Rough figures, taken from calculations and perturbed at random

monoclinic HfO2, complex of an Al_Hf substitution and aluminum replacing a hafnium atom by approximate HSE06 (remark: the host may rearrange around Al_Hf–Al_Hf(+2); a lower state of Al_Hf–Al_Hf(+2) may be missing) => ε(+2/0) referenced to the valence band edge 0.65 eV